rhombohedral Sc3IrS6 [No. 148]; ML-r2SCAN and HSE06; static dielectric constant: 15.4
monoclinic K4V2O7 [No. 12]; ML-r2SCAN and HSE06; static dielectric constant: 8.1
HfTl8Ge3O12 [C2]; ML-DFT-r2SCAN; static dielectric constant: 21.6
orthorhombic BaGeSi3O9 [No. 40]; ML-DFT-r2SCAN; static dielectric constant: 7.6
triclinic Ca16TiGe15O48 [No. 2]; ML-DFT-r2SCAN; static dielectric constant: 25.0
monoclinic Sc2WO6 [No. 13]; ML-DFT-r2SCAN; static dielectric constant: 27.6
TlSb3O6 [Cc]; ML-r2SCANh; static dielectric constant: 21.1
vaterite-type ErBO3 [No. 15]; ML-r2SCAN and r2SCAN+rVV10; static dielectric constant: 11.2
triclinic Al2Sn3Ge7Te22 [No. 2]; ML-r2SCAN and r2SCAN+rVV10; static dielectric constant: 18.9
rhombohedral SrBi2O4 [No. 166]; ML-r2SCAN and r2SCAN+rVV10; static dielectric constant: 10.4
ZnNi4O5 [I4/m]; ML-r2SCAN+U and HSE06; static dielectric constant: 13.7
cubic AlF3 [No. 214]; ML-r2SCAN and HSE06; static dielectric constant: 4.24